ML estimates for materials that may not exist

Cl4GaK (P2_12_12_1) by ML-r2SCAN+rVV10 -> predicted dE_g^dir/d ln V -0.20 eV